Estimates, from a fitted model

For each compound: ML-estimated highest optical phonon frequency [cm⁻¹]; ML-estimated melting temperature [kelvin]
MnIn2CoO6 | 630, 1596
Zr2Fe4Sn3Pd3 | 220, 1566
Rb2ReH9 | 2000, 595
As2Pd3S8 | 480, 834
lutetium scandium oxide (LuScO3) | 670, 2445
Bi2Co4O9 | 740, 1486
SrLu2O4 | 630, 2478
SrMn2Cl6 | 270, 892
CuSe2Br | 220, 621
Cu2Pb3O8 | 620, 1220
ZrCo2O4 | 710, 1988
Y2In3As5 | 220, 1381
Mn2As2S | 320, 1124
KMnAg2C6N6 | 2000, 584
Cs2Ca3Si3O10 | 1000, 1624
Y2SrCuO5 | 690, 2218